Machine-learning estimates for materials that may not exist (not first-principles results):

amorphous Zr57Al43 oxide; ML-r²SCAN with HSE06's shift (remark: a learned potential made the glass; this method failed a lab check); predicted Tauc gap: 5.31 eV
fcc Al(100) on cubic ZrO2(111), fit 2; ML-r²SCAN+rVV10 with HSE06 band edges (remark: this method failed a lab check); electron barrier: 0.79 eV
Sm2Nb4Zn2Se3O21 (C2/m, monoclinic), absolute temperature 300 K; ML-DFT (r2SCAN); isotopically pure lattice thermal conductivity: 2.04 W/(m K)
TlTaO4 (C2221); ML-DFT (r2SCAN); hole mass: 2.47 m_e
Rb2Cd2Po2S (Cmc2_1, orthorhombic); ML-r²SCAN+rVV10; mean electron effective mass: 0.152 m_e
amorphous Al47Ta44Te9 oxide; ML-DFT (r2SCAN) (remark: a learned potential made the glass); formation energy: -2.89 eV/atom
MnV5N3 (Cm); ML-DFT (r2SCAN); plasma frequency: 2.68 eV
largely disordered CaTi–a-ZrO2 interface; ML-DFT (r2SCAN) (remark: a learned potential made the glass); unrelaxed work of separation: 4.41 J/m²